# Surrogate-model predictions for possibly hypothetical materials (not first-principles results)

Crystal	Symmetry	Functional	K0 [GPa]
Bi1 In1 S3 Se2 Tl2	P3	ML-r2SCAN	24
Ge2 Rh1 Sr2	C2/m	ML-r2SCAN	52
Ag1 Al4 Ir1 Y2	Pmc21	ML-LDA	107
As8 Ba9 Cd6 P4	P-1	ML-r2SCAN+rVV10	47
Be12 Ca5 Mg12	I-43m	ML-r2SCAN	44
Ga6 Hf3 Sm15 Te7	Imm2	ML-r2SCAN	66
Al1 Li1 S1 Se1	P-3m1	ML-r2SCAN+rVV10	35
Ag4 Ba1 S4 Sr1	Pm	ML-r2SCAN+rVV10	57
As1 Bi7 Cu1 Ni3 O24	Cmme	ML-r2SCAN+U	159
Cd2 Hg1 Te4 Zn1	P-4m2	ML-r2SCAN+rVV10	45
Pd2 Pt1 Sn2	Cmc21	ML-r2SCAN	139
Na4Ba2CaGe2N6	Cm	ML-r2SCAN	65
Fe1 Ge6 Na3 Nb2 Pd3	I4/mmm	ML-r2SCAN	73
Ba1 Nb7 O9	P-3m1	ML-r2SCAN	212
Mo2 N7 Ti4	P-3m1	ML-r2SCAN	290
Ag3 Au1 Hf2	P4mm	ML-r2SCAN	135